Estimates for ideal, clean interfaces

Formula  Method  Remark  Work of separation per unit area [J/m^2]
P63/mmc NiSb(10-10) on I4/m CsAgO(101)  surrogate r²SCAN+rVV10  this method failed a lab check: work of separation  0.42
calcium pyrotantalate (100) covered by YIr₂(100)  surrogate r²SCAN+rVV10  this method failed a lab check: work of separation  2.5